Machine-learning estimates, not calculations

compound  functional  remark  separation work [J m⁻²]
Ru (0001) on Sn-terminated Ti2SnC (0001)  ML-r2SCAN+rVV10  this method has passed no lab check, and failed one on pairs that react  3.88